Predictions of a model fitted to DFT for real and hypothetical materials:

Task: estimate the ML-HSE06+SOC result for AlP/CdSe0.9375Te0.0625 on InP(001) (remark: this method failed a lab check).
Answer: valence-band offset (AlP minus CdSe$_{0.9375}$Te$_{0.0625}$) 0.02 eV

Task: estimate the ML-HSE06+SOC result for the junction between InP$_{0.875}$As$_{0.125}$ and In$_{0.3125}$Al$_{0.6875}$As$_{0.8125}$Sb$_{0.1875}$ on a (001) InP substrate (remark: this method failed a lab check).
Answer: valence-band offset (InAs$_{0.125}$P$_{0.875}$ minus In$_{0.3125}$Al$_{0.6875}$As$_{0.8125}$Sb$_{0.1875}$) -0.27 eV